Estimates for ideal, clean interfaces

formula	functional	remark	work of separation [J/m²]
tetragonal YSi<sub>2</sub>(001)/L12 NbRh<sub>3</sub>(100)	estimated r2SCAN+rVV10	-	5.93
tetragonal RbN<sub>3</sub>(001)/tetragonal BaO<sub>2</sub>(001)	estimated r2SCAN+rVV10	-	0.36
Pcca BiGaO3(100) on P4/mmm K2PdCl4(001)	estimated r2SCAN+rVV10	-	0.39
B1 ErAs(100)/orthorhombic PdP<sub>2</sub>O<sub>6</sub>(010)	estimated r2SCAN+rVV10	this method failed a lab check: work of separation	1.12
hexagonal Zr<sub>5</sub>Al<sub>3</sub>C(0001)/hexagonal HfB<sub>2</sub>(0001)	estimated r2SCAN+rVV10	-	5.44
tetragonal Sn(101)/orthorhombic RuP<sub>2</sub>(010)	estimated r2SCAN+rVV10	this method failed a lab check: work of separation	1.47
hexagonal close-packed Os(0001)/cementite-type Cr<sub>3</sub>C(001)	estimated r2SCAN+rVV10	-	6.54
Pm-3m ZrRu(100) on I41/amd TbVO4(110)	estimated r2SCAN+rVV10	this method failed a lab check: work of separation	2.46
tetragonal Hf<sub>3</sub>Si<sub>2</sub>(100)/tetragonal GeO<sub>2</sub>(100)	estimated r2SCAN+rVV10	this method failed a lab check: work of separation	2.81
orthorhombic WTe<sub>2</sub>(001)/cubic Ge(110)	estimated r2SCAN+rVV10	this method failed a lab check: work of separation	0.44
cubic ScAl<sub>3</sub>(110)/α-Ti<sub>2</sub>Se(010)	estimated r2SCAN+rVV10	-	2.28
bct In(001)/orthorhombic CuSe<sub>2</sub>(010)	estimated r2SCAN+rVV10	-	1.09
TiSi<sub>2</sub>(010) [Cmcm]/orthorhombic Ag<sub>3</sub>Sn(100)	estimated r2SCAN+rVV10	-	2.06
cubic MgAg(110)/orthorhombic TiSi(210)	estimated r2SCAN+rVV10	-	1.97
cubic ScPd<sub>3</sub>(100)/orthorhombic Ti<sub>6</sub>Ge<sub>5</sub>(010)	estimated r2SCAN+rVV10	-	3.29
rhombohedral PdCoO<sub>2</sub>(01-12)/tetragonal CuAlSe<sub>2</sub>(101)	estimated r2SCAN+rVV10	this method failed a lab check: work of separation	1.44